Rough figures, taken from calculations and perturbed at random.

Question: For Tl replacing Ge or Si at the interface between Si0.5Ge0.5 and the Si(001) substrate (1.69×10¹⁴/cm²) (remark: the alloy is an ordered stand-in), what is the energy of segregation from the silicon interior to the interface in approximate HSE06? Answer: about -0.23 eV.
The unrelaxed W_sep for crystalline Ti3AlN4 on amorphous ZrO2 with 2 O/nm² between them (remark: a learned potential made the glass), according to approximate r2SCAN, is 4.01 J/m².
Question: For the Ti–vacancy pair moving on the Y sublattice in O3 Y2 (Ia-3, no. 206, bixbyite, q=-2), what is the three-dimensional migration energy in approximate HSE06? Answer: 2.88 eV.
With the approximate HSE06 functional, the binding energy of the complex for neutral pair from neutral constituents (positive if bound) for a pair made of a Li-on-Zn substitution and an Al-on-Zn substitution in Se1 Zn1 works out to about 3.0 eV.
The approximate HSE06 result for the trap level Et − Ev (1−/0) of O on P's site in zinc-blende InP (F-43m) (remark: at or just beyond a band edge in HSE06) is 1.2 eV.
Next is a pair made of a C-on-N substitution and a C-on-N substitution in N2 O1 Si2 (Cmc2_1, no. 36), where approximate r2SCAN puts the binding energy of the complex for (C_N-C_N)²⁺ formed from C_N¹⁺ + C_N¹⁺ (positive if bound) at -0.08 eV.
Checked the approximate r²SCAN with hybrid band edges valence band offset (barrier for holes) for amorphous Sc0.6Ti0.4O1.7 on GaN (remark: a learned potential made the glass) and got 0.7 eV.
Approximate HSE06 puts the E(dopant in AlN) − E(dopant in GaN) for substitutional Bi on the N site at the AlN/GaN(0001) interface (2.85×10¹⁴/cm²) at 1.75 eV.
The short answer is that the approximate HSE06 metastable trap depth Ec − Et (0/1+) for a pair made of a missing N atom and a B-on-Si substitution in beta-Si3N4 (P6_3/m, no. 176) is 5.03 eV.
Property: p-type Schottky barrier; system: a SrRuO3(010) [Pnma] contact on Hg2GeSe4(001) [I-4] (remark: this method failed a lab check: a barrier's change between two metals on one substrate); approximate r²SCAN+rVV10 with HSE06 band edges value: about 1.24 eV.
The predicted migration barrier within the (0 0 1) plane for Mn migration by the interstitial mechanism in La2O3 (P-3m1, hexagonal, charge +3, unpaired electrons: 4) (remark: The lowest form's or the saddle's largest moves, in the smaller cell and then in HSE06, add up to over 0.8 Å, so HSE06's value is less sure), using approximate HSE06, is about 1.04 eV.
For a pair made of a F-on-O substitution and a C-on-O substitution in bixbyite In2O3 (Ia-3, no. 206) (remark: C_O–F_O(+7) may not be converged), we find the approximate HSE06 metastable trap depth Ec − Et (6+/7+) to be about 1.6 eV.
At the approximate HSE06 level, the binding energy of the complex for neutral pair from neutral constituents (positive if bound) for a pair made of an interstitial H atom and a Re-on-W substitution in 2H-WS2 (P6_3/mmc, no. 194) (remark: the donor level of Re_W is probably too deep) is 1.19 eV.
Property: trap level Et − Ev (1+/3+); system: a pair made of a missing N atom and a Ge-on-Si substitution in beta-Si3N4 (P6_3/m, no. 176); approximate PBE0 value: 0.9 eV.
Evaluating the interfacial segregation energy relative to bulk AlAs for the Cd-on-Al or Cd-on-Ga substitutional defect at the interface of AlAs on (001) GaAs (1.56×10¹⁴/cm²) with approximate r2SCAN gives -0.12 eV.
The value we adopt for the approximate r²SCAN with hybrid band edges conduction band offset (barrier for electrons) of the amorphous HfO2/InGaP2 interface (remark: a learned potential made the glass; this method failed its lab check) is about 1.7 eV.
Entry for the BiScO3/SrHfO3 interface, pseudomorphic on LaScO3(001): approximate dielectric-dependent hybrid+SOC valence band lineup (BiScO3 measured from SrHfO3) = 1.3 eV.
